TaNi20P4 in Pnnm was studied in ML-r2SCAN meta-GGA, where its interband part of Im ε(ω) at a photon energy of 0.75 eV equals 66.
BaSr7Se14S3O44 in P-1 was studied in ML-r2SCAN meta-GGA, where its electronic band gap at the r2SCAN level without SOC equals 4.22 eV.